Estimates, from a fitted model

For each compound: ML-estimated band gap [electronvolts]; ML-estimated volume per atom [Å^3]; ML-estimated total thermal conductivity [W/(m K)]
Li0.1AgTl0.9S: 1.2, 23.4, 0.288
Cs2CoH12S2O14: 4.1, 11.87, 1.04
Ba5Na2W3O15: 3.7, 14.49, 2.01
BiP3Eu0.3Pb2.7O12: 3.8, 14.35, 1.26
InSi3PSe6S4: 2.5, 25.6, 1.21
Rb2Sn(PSe3)2: 2.0, 30.4, 0.62
HgS0.96Te0.04O4: 4.0, 12.78, 2.13
SrZr4As6O24: 5.0, 15.55, 3.36